Estimated by a model fitted to DFT

When orthorhombic CaSO4(001) covered by tetragonal Ca2ZnN2(110) is calculated with estimated r²SCAN+rVV10, the interfacial work of separation is 0.6 J/m^2. When cubic PtP2(110) covered by fcc Au(110) is calculated with estimated r²SCAN+rVV10 (remark: this method failed a lab check: work of separation), the interfacial work of separation is 2.6 J/m^2. We ran estimated r²SCAN+rVV10 on monoclinic Nb2O5(100) covered by cubic LaCd(111) (remark: this method failed a lab check: work of separation) and found that its interfacial work of separation is 2.1 J/m^2. We ran estimated r²SCAN+rVV10 on monoclinic TaAs2(20-1) covered by hcp Os(0001) and found that its interfacial work of separation is 3.3 J/m^2. We ran estimated r²SCAN+rVV10 on trirutile MgTa2O6(100) covered by tetragonal V5Si3(100) (remark: this method failed a lab check: work of separation) and found that its interfacial work of separation is 2.2 J/m^2. When Pm-3m FeRh(111) on P4/nmm Ba2OTe(001) is calculated with estimated r²SCAN+rVV10 (remark: this method failed a lab check: work of separation), the interfacial work of separation is 1.1 J/m^2. When cubic TbHg(100) covered by TiSi2(010) (Cmcm) is calculated with estimated r²SCAN+rVV10, the interfacial work of separation is 3.5 J/m^2. When cubic SiGe(110) covered by orthorhombic NiGe(001) is calculated with estimated r²SCAN+rVV10 (remark: this method failed a lab check: work of separation), the interfacial work of separation is 2.1 J/m^2.